Surrogate-model predictions

formula	theory	remark	result
MgPSe3 (0001) (R-3) grown on Ca4As2O (001) (I4/mmm)	ML-r2SCAN+rVV10	-	work per unit area to separate the interface into two free surfaces 0.39 J m⁻²
Pnma ZrPtGe(001) on I4/mmm ZrAl3(001)	ML-r2SCAN+rVV10	-	work per unit area to separate the interface into two free surfaces 3.7 J m⁻²
BaAl2Te4 (100) (P4/nbm) grown on CdS (10-10) (P6_3mc)	ML-r2SCAN+rVV10	-	work per unit area to separate the interface into two free surfaces 0.27 J m⁻²
P6/mmm LaZn5(0001) on Fm-3m Rb2Se(111)	ML-r2SCAN+rVV10	this method failed a lab check: work of separation	work per unit area to separate the interface into two free surfaces 0.71 J m⁻²
Al3Sc (111)/β-YF3-type YF3 (001) interface	ML-r2SCAN+rVV10	this method failed a lab check: a work of adhesion's change between two substrates	reversible work per unit area to separate the interface into two free surfaces 0.8 J m⁻²
SrY2O4 (101) (Pnma) grown on LiBr (110) (Fm-3m)	ML-r2SCAN+rVV10	-	work per unit area to separate the interface into two free surfaces 0.56 J m⁻²
GaSb (111)A (F-43m) grown on InP (111)B (F-43m)	ML-r2SCAN+rVV10	-	work per unit area to separate the interface into two free surfaces 1.98 J m⁻²
TaNi3 (010) (Pmmn) grown on Ag (110) (Fm-3m)	ML-r2SCAN+rVV10	-	work per unit area to separate the interface into two free surfaces 3.24 J m⁻²